- monoclinic rhodium diphosphide (P21/c, No. 14), substitutional Se impurity at the P site (Se_P): ML-DFT-HSE06 (remark: further charges may be stable) transition level above valence band (+1/0) 0.8 eV